Predictions of a model fitted to DFT for real and hypothetical materials

compound & space group & case & theory & remark & result \\
\hline
Al1 In3 S5 Se1 & No. 144 & substitutional magnesium on the indium site & an ML model of the study of a defect (r2SCAN, against HSE06's band edges, with one trapped carrier's self-interaction removed) & further charges may be stable & defect formation energy for a midgap Fermi level, minimized over the allowed atomic chemical potentials 0.79 eV \\
Ag1 Cd1 Fe1 Hg1 Se4 Tl1 & No. 9 & substitutional fluorine on the cadmium site, in the growth that favours it most & ML-r2SCAN+rVV10 with HSE06 band edges & further charges may be stable & defect formation energy E^f for a mid-gap Fermi level 0.79 eV \\
Sr$_3$InRhO$_6$ (strontium indium rhodium oxide) & No. 167 & substitutional tin on the indium site, in the growth that favours it most & ML-r2SCAN with HSE06 band edges & further charges may be stable & defect formation energy E^f for a mid-gap Fermi level 0.51 eV \\
Sr2MgTi3O9 & Pm & O vacancy, in the growth that favours it most & ML-r2SCAN with HSE06 band edges & further charges may be stable & defect formation energy E^f for a mid-gap Fermi level -2.70 eV \\
palladium thiophosphate & No. 164 & substitutional fluorine on the sulfur site, in the growth that favours it most & ML-r2SCAN+rVV10 with HSE06 band edges & further charges may be stable & defect formation energy E^f for a mid-gap Fermi level 0.91 eV \\
carborundum & No. 216 & interstitial cobalt atom, in the growth that favours it most & ML-r2SCAN with HSE06 band edges & further charges may be stable & defect formation energy E^f for a mid-gap Fermi level 4.73 eV \\
barium hexafluorostannate & No. 148 & substitutional rubidium on the barium site, in the growth that favours it most & ML-r2SCAN with HSE06 band edges & further charges may be stable & defect formation energy E^f for a mid-gap Fermi level -0.60 eV \\
H20 Ir2 Ru3 Zn10 & No. 56 & substitutional carbon on the hydrogen site, in the growth that favours it most & ML-r2SCAN with HSE06 band edges & further charges may be stable & defect formation energy E^f for a mid-gap Fermi level 1.71 eV \\
Cu$_2$Ta$_4$O$_{11}$ (copper tantalum oxide) & No. 15 & substitutional chlorine on the oxygen site & an ML model of the study of a defect (r2SCAN, against HSE06's band edges, with one trapped carrier's self-interaction removed) & further charges may be stable & defect formation energy for a midgap Fermi level, minimized over the allowed atomic chemical potentials 2.42 eV \\
Al1 Cu1 P4 Si2 & No. 82 & vacancy on the copper sublattice, in the growth that favours it most & ML-r2SCAN with HSE06 band edges & further charges may be stable & defect formation energy E^f for a mid-gap Fermi level 0.61 eV \\
As2S3 & R-3m & S vacancy, in the growth that favours it most & ML-r2SCAN+rVV10 with HSE06 band edges & further charges may be stable & defect formation energy E^f for a mid-gap Fermi level 0.49 eV \\
Zn$_2$BeS$_3$ (zinc beryllium sulfide) & No. 36 & substitutional fluorine on the sulfur site & an ML model of the study of a defect (r2SCAN, against HSE06's band edges, with one trapped carrier's self-interaction removed) & further charges may be stable & defect formation energy for a midgap Fermi level, minimized over the allowed atomic chemical potentials 1.73 eV \\